{"formula": "ZrSiTe–single-layer WSSe (Se side down) interface", "xc": "ML-r2SCAN+rVV10", "unrelaxed work of separation [J/m²]": 0.29}
{"formula": "GaAs1−xSbx (x = 0.25)/AlxGa1−xAs (x = 0.125) interface on InP(001)", "xc": "ML-HSE06 with spin–orbit coupling", "remark": "this method failed a lab check", "electron barrier from the first layer into the second [eV]": 0.05}
{"formula": "HfSc4Cr2N4", "sg": "R-3m", "xc": "ML-DFT-r2SCAN", "remark": "without LO-TO splitting", "highest zone-center phonon [cm-1]": 615}
{"formula": "SrZrxTi1−xO3 (x = 0.25)/BaTiO3 interface on SrTiO3(001)", "xc": "an ML model of a dielectric-dependent hybrid with spin–orbit coupling", "remark": "this method failed a lab check", "hole barrier from the first layer into the second [eV]": -0.41}
{"formula": "GaAs(111)A covered by PdSe2(001), coincidence cell 2", "xc": "ML-r2SCAN+rVV10 with HSE06 band edges", "valence offset (film less substrate) [eV]": -0.09}
{"formula": "YB12(100)/Bi4Si3O12(100) interface", "xc": "ML-r2SCAN+rVV10 with HSE06 band edges", "remark": "this method failed a lab check", "electron barrier [eV]": 2.14}
{"formula": "HfNi2Ga/Cd2SeTe(110) Schottky junction", "xc": "ML-r2SCAN with HSE06 band edges", "remark": "this method failed a lab check", "electron barrier [eV]": -0.29}
{"formula": "orthorhombic Sr2OsO3", "sg": "Immm", "xc": "ML-DFT-r2SCAN", "formation energy [eV/atom]": -2.18}
{"formula": "monoclinic BaCaPbZr3O9", "sg": "Cm", "xc": "ML-DFT-r2SCAN", "bulk modulus [GPa]": 148}
{"formula": "hexagonal Cs2KSb", "sg": "P63/mmc", "xc": "ML-r2SCAN+rVV10", "electron effective mass [m_e]": 0.206}
{"formula": "Fd-3m Si(110) on P63/mmc WS2(0001)", "xc": "ML-r2SCAN+rVV10 with HSE06 band edges", "valence offset (film less substrate) [eV]": 0.01}
{"formula": "amorphous ZrO2 with an In3Ti overlayer", "xc": "ML-DFT-r2SCAN", "remark": "a learned potential made the glass; this method failed a lab check", "effective work function [eV]": 3.93}
{"formula": "C6H10Cl2O4", "sg": "P21/c", "xc": "ML-r2SCAN+rVV10", "formation energy [eV/atom]": -0.47}
{"formula": "cubic TlMo2O5", "sg": "Fd-3m", "xc": "ML-DFT-r2SCAN", "plasma frequency [eV]": 1.90}
{"formula": "monoclinic LaMn2Cr2Te10S", "sg": "P2/m", "xc": "ML-r2SCAN+rVV10", "plasma frequency [eV]": 2.70}
{"formula": "monoclinic BaMg2SbTe4", "sg": "Pm", "xc": "ML-r2SCAN+rVV10", "plasma frequency [eV]": 2.05}
{"formula": "SnO2(110) covered by MgGeAs2(100)", "xc": "ML-r2SCAN+rVV10 with HSE06 band edges", "valence offset (film less substrate) [eV]": 2.95}
{"formula": "amorphous Al2O3 with a crystalline Ir3Ru overlayer, with 4.5 interfacial O atoms per nm²", "xc": "ML-DFT-r2SCAN", "remark": "a learned potential made the glass; this method failed a lab check", "effective work function [eV]": 5.95}
{"formula": "tetragonal Hf2NiAl", "sg": "I4/mmm", "case": "(110) face", "xc": "ML-DFT-r2SCAN", "work function [eV]": 3.96}
{"formula": "monoclinic Mg5CdO6", "sg": "C2/m", "case": "Fe_Mg", "xc": "ML-DFT-HSE06", "remark": "further charges may be stable", "transition level above valence band (+1/0) [eV]": 2.64}
{"formula": "Li4IBr2Cl", "sg": "Pmn21", "xc": "ML-DFT-HSE06", "electronic permittivity": 2.73}
{"formula": "hexagonal Cr2AlN", "sg": "P63/mmc", "case": "(10-10) face", "xc": "ML-DFT-r2SCAN", "surface energy [J/m2]": 1.71}
{"formula": "La5Ge3P", "sg": "P63/mcm", "xc": "ML-DFT-r2SCAN", "formation energy [eV/atom]": -1.11}
{"formula": "monoclinic Ra2W3O8", "sg": "Cm", "xc": "ML-r2SCAN+U", "predicted band gap [eV]": 1.56}
{"formula": "Al0.9375Ga0.0625N/In0.25Al0.75N on GaN(0001)", "xc": "ML-HSE06 with spin–orbit coupling", "remark": "this method failed a lab check", "hole barrier from the first layer into the second [eV]": -0.34}
{"formula": "cubic MgNiSn", "sg": "F-43m", "case": "(111) face", "xc": "ML-RPBE", "adsorption energy of Cl by RPBE [eV]": -1.65}
{"formula": "monolayer GaSe on Sn(101)", "xc": "ML-r2SCAN+rVV10 with HSE06 band edges", "remark": "this method failed a lab check", "electron barrier [eV]": 0.83}
{"formula": "cubic YPoI", "sg": "I-43d", "xc": "ML-r2SCAN+rVV10", "predicted band gap [eV]": 1.62}
{"formula": "tetragonal CuScS2(110) covered by InSb(110)", "xc": "ML-r2SCAN+rVV10 with HSE06 band edges", "valence offset (film less substrate) [eV]": 1.19}
{"formula": "amorphous Si25Y12.9O47.8N14.3", "xc": "an ML model of a learned potential", "density [g/cm³]": 3.53}
{"formula": "C23H45N3O3", "sg": "P1", "xc": "ML-DFT-r2SCAN", "mean lattice thermal conductivity with one isotope of each element at 300 K by the Boltzmann equation in r2SCAN [W/(m K)]": 1.31}
{"formula": "tetragonal HfScBe3SnC4", "sg": "P-4m2", "xc": "ML-DFT-r2SCAN", "bulk modulus [GPa]": 175}